Surrogate-model predictions

{"formula": "Fm-3m ScSb (100) grown on Pm-3m FeNi3 (100)", "xc": "ML-predicted r²SCAN+rVV10", "interfacial work of separation [J m⁻²]": 2.79}
{"formula": "I4/mcm RbN3 (001) grown on F-43m BP (100)", "xc": "ML-predicted r²SCAN+rVV10", "interfacial work of separation [J m⁻²]": 1.26}
{"formula": "Fm-3m TiN (100) grown on Pnma CoB (001)", "xc": "ML-predicted r²SCAN+rVV10", "interfacial work of separation [J m⁻²]": 2.68}
{"formula": "R-3m Bi2Te3 (0001) grown on Fm-3m CaTe (100)", "xc": "ML-predicted r²SCAN+rVV10", "interfacial work of separation [J m⁻²]": 0.27}
{"formula": "Au (111)/Al2SiO5 (001) interface", "xc": "ML-predicted r²SCAN+rVV10", "remark": "this method failed a lab check: a work of adhesion's change between two substrates", "interfacial work of separation [J m⁻²]": 0.65}
{"formula": "Fd-3m YRh2(100) on C2/m NbSb2(10-1)", "xc": "ML-predicted r²SCAN+rVV10", "interfacial work of separation [J m⁻²]": 2.34}
{"formula": "R-3m KSmS2 (10-11) grown on P63mc PbI2 (0001) [4H polytype]", "xc": "ML-predicted r²SCAN+rVV10", "interfacial work of separation [J m⁻²]": 0.18}
{"formula": "Pa-3 PdSb2 (110) grown on I-42d AgAlTe2 (101)", "xc": "ML-predicted r²SCAN+rVV10", "remark": "this method failed a lab check: work of separation", "interfacial work of separation [J m⁻²]": 0.81}
{"formula": "P6/mmm TaB2 (10-11) grown on R-3m ScAlCO (10-11)", "xc": "ML-predicted r²SCAN+rVV10", "remark": "this method failed a lab check: work of separation", "interfacial work of separation [J m⁻²]": 1.81}
{"formula": "Pm-3m LaMg(110) on P-62m TaN(10-10)", "xc": "ML-predicted r²SCAN+rVV10", "interfacial work of separation [J m⁻²]": 3.25}
{"formula": "P63/mmc Os (10-11) grown on Pm-3m NbIr3 (111)", "xc": "ML-predicted r²SCAN+rVV10", "interfacial work of separation [J m⁻²]": 6.24}
{"formula": "Immm CsO (011) grown on R-3m CdCN2 (11-20)", "xc": "ML-predicted r²SCAN+rVV10", "interfacial work of separation [J m⁻²]": 0.32}